Estimates for ideal, clean interfaces

compound & theory & work of separation [J/m²] \\
\hline
orthorhombic Sr$_{2}$Nb$_{2}$O$_{7}$(010)/cubic ZnAl$_{2}$O$_{4}$(100) interface & ML-r²SCAN+rVV10 & 1.21 \\